A fitted model's guesses for real and hypothetical materials.

With ML-r2SCAN, we obtain for melt-quenched amorphous Lu-Ta (26 at.% Ta, balance Lu) (remark: a learned potential made the glass) a formation energy of 0.18 eV/atom.